Calculated results with some random noise added

approximate HSE06 gives one Ca atom in place of a host Al atom immediately neighbouring a single Ga atom replacing Al in wurtzite AlN a binding energy (attraction positive) for Ca_Al(-1) + Ga_Al(0) → Ca_Al–Ga_Al(-1) of 0.32 eV.
approximate HSE06 predicts that a complex of a S atom occupying an O site and Zr substituting for Ga in beta-Ga2O3 in C2/m has a binding energy (positive if they attract) (between neutral defects) of -0.96 eV.
approximate HSE06 gives a single Cd atom replacing Ga directly beside a single Sc atom replacing Ga in wurtzite GaN in P63mc a binding energy (positive if they attract) (Cd_Ga(-1) + Sc_Ga(0) → Cd_Ga–Sc_Ga(-1)) of -0.19 eV.
approximate HSE06 predicts that the F_O-Ti_Hf pair in HfO2 in Pca21 has a binding energy (positive if they attract) (F_O(+1) + Ti_Hf(+1) → F_O–Ti_Hf(+2)) of 0.49 eV.
approximate HSE06 predicts that the Si_C-Ti_Si pair in 4H-SiC in P63mc has a binding energy for all-neutral constituents of 0 eV.
approximate HSE06 predicts that Zr on In's site next to a vacancy of O in bixbyite In2O3 in Ia-3 has a binding energy (positive if they attract) (between neutral defects) of -0.46 eV.
approximate HSE06 gives Hf on Y's site next to a vacancy of Y in cubic Y2O3 a charge-conserving binding energy for Hf_Y(+1) + v_Y(-3) → Hf_Y–v_Y(-2) of 1.27 eV.
approximate HSE06 gives the F_O-F_O pair in alpha-Al2O3 in R-3c a fixed-charge binding energy (q = 0) of 1.26 eV.
approximate HSE06 predicts that the 1NN complex of a vacancy on the C sublattice with an empty C lattice site in cubic diamond (C) has a complex binding energy, v_C(-1) + v_C(-1) → v_C–v_C(-2) of 2.67 eV.
approximate HSE06 gives a complex of F substituting for O and substitutional Ga on the Zn sublattice in wurtzite ZnO a binding energy of the neutral pair of -1.43 eV.
approximate HSE06 gives the nearest-neighbour pair of one Se atom in place of a host Si atom and substitutional In on the Si site in diamond cubic Si in Fd-3m a binding energy of the complex formed via In_Si(-1) + Se_Si(+2) → In_Si–Se_Si(+1) of 2.01 eV.
approximate HSE06 predicts that Al on Ge's site next to interstitial H in quartz-type GeO2 has a binding energy (positive if they attract) (Al_Ge(0) + H_i(+1) → Al_Ge–H_i(+1)) of -0.01 eV.